In place of calculations or measurements, all entries below give a machine-learned model's estimate of what the named method would yield. Some random noise has been added.

Note on C substituting for Si at the Si(001) face beneath a layer of amorphous La2O3 (remark: an idealized interface; a learned potential made the glass): segregation energy (best interface site versus semiconductor bulk, negative values favour pile-up) with surrogate r2SCAN is -1.2 eV.
The value we adopt for the surrogate HSE06 binding energy of an added vanadium atom on top of the layer paired with Cr substituting for Mo at nearest-neighbour distance in monolayer MoSe2 (remark: all defects neutral) is 2.02 eV.
Property: best-site segregation energy; system: the N-on-Ge substitution at the buried interface of PdCu-covered Ge(001) (remark: an idealized interface); surrogate r2SCAN value: -1.5 eV.
As for one Ni atom in an interstitial position at the buried interface of Ir (fcc)-covered Si(001) (remark: an idealized interface), the segregation energy (minimum dopant energy over interface sites minus its energy within the semiconductor) with surrogate r2SCAN comes out at about -1.83 eV.
Estimated segregation energy per atom (most stable interface position minus a position inside the semiconductor) for the HfNi2Si2 (relaxed from COD 1539240)/Si(111) interface with a substitutional Be atom (remark: an idealized interface) (surrogate r2SCAN): about -1.6 eV.
If you need the binding energy (neutral pair relative to its separate neutral parts, positive if bound) for Te on the O sublattice in the first coordination shell of one Cl atom in place of a host O atom in fluorite CeO2, surrogate HSE06 gives -0.22 eV.
In this work, the neutral-interstitial binding energy for the complex formed when an interstitial H atom joins a vacant site bordered by four Te in substitutional positions in germanium at the surrogate HSE06 level is 1.05 eV.
The surrogate r2SCAN value of the dopant segregation energy (best interface site relative to the semiconductor interior, negative if the interface is preferred) for the In (body-centred tetragonal)/Ge(110) interface with a substitutional C atom (remark: an idealized interface) is -0.50 eV.
Evaluating the interface segregation energy for the Cr interstitial at the interface between Rh2Ge and Ge(111) (remark: an idealized interface) with surrogate r2SCAN gives -2.87 eV.
With surrogate r2SCAN, the interfacial dopant segregation energy for Be on the Si sublattice at the interface of Nb3Pt on Si(001) (remark: an idealized interface) is -1.77 eV.
For Bi(0001) on anti-rutile-type Ti2N(101) with B impurities at 9.7e14 cm⁻² between them (remark: this method has passed no lab check, and failed one on pairs that react), the impurity-modified work of separation expected from surrogate r2SCAN+rVV10 is 1.14 J/m².
For the amorphous Sc0.8Y0.2O1.5/Si(001) heterointerface hosting the P-on-Si substitution (remark: an idealized interface; a learned potential made the glass), the surrogate r2SCAN segregation energy (minimum dopant energy over interface sites minus its energy within the semiconductor) is -0.5 eV.
Our surrogate HSE06 estimate of the binding energy (cost of moving the two defects far apart, all species neutral) for one Y atom in place of a host Ge atom and Cr substituting for Si on neighbouring sites in SiGe (F-43m) is 2.5 eV.
Method: surrogate HSE06; property: interstitial-to-cluster binding energy; structure: Ge (Fd-3m) containing the Pd interstitial attached to a dopant-vacancy complex of composition Sn3V (remark: all defects neutral); value: 2.12 eV.
Note that the surrogate r2SCAN segregation energy (dopant energy at the best interface site minus that inside the semiconductor) for the TiNi/SiGe(110) heterointerface hosting C on the Si sublattice (remark: an idealized interface) is -0.5 eV.
The surrogate HSE06 data give the stepwise interstitial binding energy for the Pd interstitial added to a vacancy decorated with two N on adjacent substitutional sites in Si (remark: all defects neutral) as 2.4 eV.
The surrogate HSE06 functional places the overall binding energy for a monovacancy with three Te and one N substituted in its first shell in Si (Fd-3m) (remark: all defects neutral) at about 10.96 eV.
